monolayer α-In2Se3 (tetrahedral In down) on MoSi2(110) was studied in ML-r2SCAN+rVV10, where its unrelaxed interfacial cleavage energy equals 1.41 J/m².

Within ML-r2SCAN+rVV10, the antimony (01-12)/molybdenum disulfide monolayer junction is found to have an unrelaxed interfacial cleavage energy of 0.36 J/m².

the titanium nitride (100)/α-In2Se3 monolayer (octahedral indium down) junction was studied in ML-r2SCAN+rVV10, where its unrelaxed interfacial cleavage energy equals 1.04 J/m².

Within ML-r2SCAN+rVV10, the zinc (10-10)/tin disulfide monolayer junction is found to have an unrelaxed interfacial cleavage energy of 0.54 J/m².

Within ML-r2SCAN+rVV10, the arsenic (0001)/phosphorene monolayer junction is found to have an unrelaxed interfacial cleavage energy of 0.31 J/m².

Within ML-r2SCAN+rVV10, the ruthenium (10-10)/indium monoselenide monolayer junction is found to have an unrelaxed interfacial cleavage energy of 3.72 J/m².

Within ML-r2SCAN+rVV10, the niobium disulfide/molybdenum disulfide monolayer junction is found to have an unrelaxed interfacial cleavage energy of 0.32 J/m².

Within ML-r2SCAN+rVV10, the gold (111)/gallium selenide monolayer junction is found to have an unrelaxed interfacial cleavage energy of 0.50 J/m².

Within ML-r2SCAN+rVV10, monolayer ZrNCl on NiTe2 is found to have an unrelaxed interfacial cleavage energy of 0.22 J/m².

monolayer Bi2Te3 on Sb(0001) was studied in ML-r2SCAN+rVV10, where its unrelaxed interfacial cleavage energy equals 0.29 J/m².

Within ML-r2SCAN+rVV10, the niobium diselenide/germanium monosulfide monolayer junction is found to have an unrelaxed interfacial cleavage energy of 0.34 J/m².

Within ML-r2SCAN+rVV10, the zirconium carbide (100)/hafnium disulfide monolayer junction is found to have an unrelaxed interfacial cleavage energy of 0.76 J/m².

monolayer WSe2 on Re(0001) was studied in ML-r2SCAN+rVV10, where its unrelaxed interfacial cleavage energy equals 1.17 J/m².

the arsenic (01-12)/molybdenum disulfide monolayer junction was studied in ML-r2SCAN+rVV10, where its unrelaxed interfacial cleavage energy equals 0.38 J/m².

Within ML-r2SCAN+rVV10, the niobium (110)/molybdenum ditelluride monolayer junction is found to have an unrelaxed interfacial cleavage energy of 1.54 J/m².

Within ML-r2SCAN+rVV10, the antimony (01-12)/palladium disulfide monolayer junction is found to have an unrelaxed interfacial cleavage energy of 0.36 J/m².